# Estimates from a network trained on simulations for real and hypothetical materials

Calculations on Al1 Bi1 C1 O1 (R-3m) with ML-r2SCAN yield a θD (from mean phonon frequency) of 696 K.
Calculations on Al1 Fe1 Nd2 O6 (R-3) with ML-r²SCAN+U yield a θD (from mean phonon frequency) of 668 K.
With ML-r2SCAN, we obtain for La1 Se1 V1 (Cc) a θD (from mean phonon frequency) of 283 K.
With ML-r2SCAN, we obtain for Mn1 N3 Ni2 (Fd-3m) a θD (from mean phonon frequency) of 717 K.
With ML-r2SCAN, we obtain for Al6 Au2 Pt1 (Cmc2_1) a θD (from mean phonon frequency) of 399 K.
With ML-r²SCAN+U, we obtain for Ge1 Ni1 S6 Sr3 (R-3c) a θD (from mean phonon frequency) of 353 K.
Calculations on F8 Sr2 Zr1 (C2/m) with ML-r2SCAN yield a θD (from mean phonon frequency) of 493 K.
With ML-r2SCAN, we obtain for As1 Mg1 P1 Sn1 (Cc) a θD (from mean phonon frequency) of 388 K.
With ML-r2SCAN, we obtain for N4 Na2 O12 Zn1 (P2_1/c) a θD (from mean phonon frequency) of 1023 K.
With ML-r2SCAN, we obtain for Cu1 P3 Rh1 Si1 (Cm) a θD (from mean phonon frequency) of 516 K.
With ML-r²SCAN+rVV10, we obtain for Ca2 Pd1 Se3 (P-3m1) a θD (from mean phonon frequency) of 270 K.
With ML-r²SCAN+rVV10, we obtain for K3 Li1 Na2 O3 (Pnma) a θD (from mean phonon frequency) of 453 K.
Calculations on O8 Rh3 Sr2 Y1 (P4/mmm) with ML-r²SCAN+U yield a θD (from mean phonon frequency) of 619 K.
With ML-r²SCAN+rVV10, we obtain for ordered Cs0.6K0.4H (Cmcm) a θD (from mean phonon frequency) of 607 K.
With ML-r2SCAN, we obtain for Hg1 Mg2 Te3 (Cc) a θD (from mean phonon frequency) of 255 K.
With ML-r²SCAN+U, we obtain for manganese chromate (Cmcm) a θD (from mean phonon frequency) of 757 K.
Calculations on CaBeCl4 (Pnna) with ML-r²SCAN+rVV10 yield a θD (from mean phonon frequency) of 439 K.
Calculations on Ag4 Cs4 Te8 Th1 U1 (C2/m) with ML-r²SCAN+rVV10 yield a θD (from mean phonon frequency) of 157 K.
With ML-r2SCAN, we obtain for Hf2 N3 Ti1 (I4/mmm) a θD (from mean phonon frequency) of 646 K.
With ML-r²SCAN+rVV10, we obtain for Ag1 Cs3 Cu2 S1 Te2 (Cmcm) a θD (from mean phonon frequency) of 193 K.
With ML-r²SCAN+rVV10, we obtain for zirconium difluoride (Cmce) a θD (from mean phonon frequency) of 538 K.
Calculations on Ca3 Ge1 S2 Se2 (Cmc2_1) with ML-r²SCAN+rVV10 yield a θD (from mean phonon frequency) of 322 K.
Calculations on scheelite-type sodium perrhenate with ML-r2SCAN yield a θD (from mean phonon frequency) of 707 K.
Calculations on BiPt2S4 (P2/m) with ML-r2SCAN yield a θD (from mean phonon frequency) of 399 K.
With ML-r²SCAN+rVV10, we obtain for Cl6 Na2 Te1 (P3_121) a θD (from mean phonon frequency) of 280 K.
With ML-r2SCAN, we obtain for silver niobate (Pmc2_1) a θD (from mean phonon frequency) of 573 K.
Calculations on Be1 P4 Si2 Zn1 (P1) with ML-r2SCAN yield a θD (from mean phonon frequency) of 636 K.
Calculations on Al8 Ga5 O22 Sc3 (P-1) with ML-r2SCAN yield a θD (from mean phonon frequency) of 822 K.
With ML-r²SCAN+rVV10, we obtain for ordered CdTe0.25Se0.75 (P-43m) a θD (from mean phonon frequency) of 225 K.
Calculations on Al1 Ru5 Sc4 (P4/mmm) with ML-r2SCAN yield a θD (from mean phonon frequency) of 361 K.
With ML-r²SCAN+U, we obtain for Mn1 O13 Si6 (R-3) a θD (from mean phonon frequency) of 1041 K.
Calculations on Al2 Cu1 Fe2 O15 P3 (C2) with ML-r²SCAN+U yield a θD (from mean phonon frequency) of 929 K.